Estimates, from a fitted model

For each compound: ML-estimated energy gap [eV]; ML-estimated thermal conductivity [W/(m K)]; ML-estimated formation enthalpy per atom [eV per atom]
NaSrCO$_{3}$F: 6.38 1.99 -2.62
CaGe7P10: 1.17 3.34 -0.22
ordered MgTe$_{0.5}$Se$_{0.5}$: 3.47 5.2 -1.27
La3ZrS8: 1.88 1.13 -2.10
AgAlSiTe$_{4}$: 1.72 1.10 -0.33
KY(Te$_{2}$O$_{5}$)$_{2}$: 3.70 1.24 -1.75
MgAlAgAs2S6: 2.20 0.81 -0.68
DySbO$_{4}$: 4.24 5.6 -2.69